# Estimates from a network trained on simulations for known or invented materials

CoNi3O8(0001) surface [R-3m, rhombohedral] / ML-RPBE / RPBE ΔE_ads(*N) 2.23 eV
Zn3CuO4(101) surface [P21, monoclinic] / ML-r2SCAN meta-GGA / VBM depth below vacuum 5.48 eV
Ba5V2N7 [P1] / ML-r2SCAN meta-GGA / effective mass of holes 5.3 m₀
VFr2LiS4 [P21/m, monoclinic], neutral francium vacancy (Vac_Fr), Fr-rich chemical potentials / ML-r²SCAN+rVV10 / formation energy E_f 4.15 eV
Ba2AlNbO6 [Fm-3m] / ML-r2SCAN meta-GGA / static k value 27.4
Ti5Cs10Te10Se2S3 [C2/m, monoclinic] / ML-r2SCAN meta-GGA / ε_elec from r2SCAN 4.58
HfAl2S5 [I41/amd, tetragonal] / ML-r²SCAN+rVV10 / formation energy per atom -1.39 eV atom⁻¹
Rb2GaSb2 [Pnma] / ML-HSE06 hybrid DFT / predicted band gap 1.50 eV